These calculated values have been blurred a little, so none is exact.

Turning to a Mg–C defect pair (Mg_Si–C_i) in 4H-silicon carbide (P6_3mc) (remark: Mg_Si–C_i can rearrange into a lower defect), the approximate HSE06 association energy (neutral pair from neutral constituents, positive = bound) amounts to 4.11 eV.
Here the association energy (neutral pair from neutral constituents, positive = bound) for an In–Zn defect pair (In_Sn–Zn_Sn) in cassiterite (stannic oxide) (remark: the host may rearrange around In_Sn–Zn_Sn(0)) is given by approximate HSE06 as about 1.51 eV.
For reference, the approximate HSE06 association energy (neutral pair from neutral constituents, positive = bound) for an As–Cl defect pair (As_Te–Cl_Te) in cadmium telluride is 1.41 eV.
Turning to a P–Li defect pair (P_N–Li_i) in gallium(III) nitride, the approximate HSE06 association energy (neutral pair from neutral constituents, positive = bound) amounts to about 0.21 eV.
[approximate HSE06] The association energy (neutral pair from neutral constituents, positive = bound) for a Ge–vacancy defect pair (Ge_Y–Va_O) in C-type yttria is about 2.42 eV.
The association energy (neutral pair from neutral constituents, positive = bound) that approximate HSE06 assigns to a Na–Sc defect pair (Na_Sr–Sc_Ti) in tetragonal STO (I4/mcm) (remark: sensitive to the host's soft mode; the perfect host can distort, which the reference lacks; the host may rearrange around Na_Sr–Sc_Ti(0)) is 0.6 eV.
With exchange and correlation described by approximate HSE06, the association energy (neutral pair from neutral constituents, positive = bound) for an O–O defect pair (O_As–O_As) in aluminum arsenide (remark: the host may rearrange around O_As–O_As(0)) is 1.49 eV.
For a Be–vacancy defect pair (Be_In–Va_P) in indium(III) phosphide, the association energy (neutral pair from neutral constituents, positive = bound) at the approximate HSE06 level of theory is about 2.03 eV.
